Machine-learning estimates.

an ML model of the study of adsorption in HSE06 (starting from r²SCAN's structures) run on Mn4CuZnC2 (P-6m2), (20-21) surface finished: HSE06 adsorption energy of S = -1.82 eV